Estimates for ideal, clean interfaces

formula & theory & interface separation energy [J/m²] \\
\hline
film of cubic Co₂MnSi (110) on AlB2-type YSi₂ (101̄1) & estimated r2SCAN+rVV10 & 2.97 \\